ML estimates:

With ML-r2SCAN+rVV10 with HSE06 band edges, we obtain for the MgO (001)–Ni (001) interface a Schottky barrier Φn of 3.4 eV.

With an ML model of a dielectric-dependent hybrid + SOC, we obtain for the Ca₀.₅Ba₀.₅ZrO₃/Ba₀.₅Ca₀.₅Zr₀.₂₅Hf₀.₇₅O₃ heterojunction on a (001) Ba₀.₅Ca₀.₅ZrO₃ substrate (remark: this method failed a lab check) an electron barrier from Ba₀.₅Ca₀.₅ZrO₃ into Ba₀.₅Ca₀.₅Zr₀.₂₅Hf₀.₇₅O₃ of 0.3 eV.

Calculations on a film of MnPt (001) on MoSe₂ (0001) with ML-r2SCAN+rVV10 with HSE06 band edges (remark: this method failed a lab check) yield a Schottky barrier Φn of 0.5 eV.

Calculations on amorphous Al₂O₃ with a CdMg overlayer, interfacial oxygen 4.5 nm⁻² with ML-r2SCAN (remark: a learned potential made the glass) yield a work of adhesion Wad for rigid separation of 3.2 J m-2.